Read every value below as a machine-learned estimate of what the stated method would give, not as a calculation or measurement. Some random noise has been added.

Method: ML-HSE06; property: defect-defect binding energy; structure: the H-on-O substitution and W substituting for Y on neighbouring sites in Y2O3 (Ia-3) (remark: all defects neutral); value: about -0.60 eV.
For a defect pair in zinc-blende ZnSe with the Te-on-Se substitution next to Li on the Zn sublattice (remark: all defects neutral), we find the ML-HSE06 binding energy to be 0.5 eV.
For the complex binding energy (sum of the two neutral formation energies minus that of the neutral pair) of P occupying one S site with F occupying one S site as its nearest neighbour in monolayer MoS2, ML-HSE06 yields about 1.80 eV.
Evaluating the complex binding energy (sum of the two neutral formation energies minus that of the neutral pair) for a single Ga atom replacing Al as a nearest neighbour of a single La atom replacing Al in Al2O3 (R-3c) with ML-HSE06 gives 0.25 eV.
In the case of Na at a site normally held by B directly beside one S atom in an interstitial position in BAs (remark: all defects neutral), the pair binding energy from ML-HSE06 is 3.3 eV.
With exchange and correlation described by ML-HSE06, the defect binding energy (pair and separate parts all uncharged, positive means bound) for the Sr-on-Al substitution next to S at an interstitial site in θ-Al2O3 is 1.4 eV.
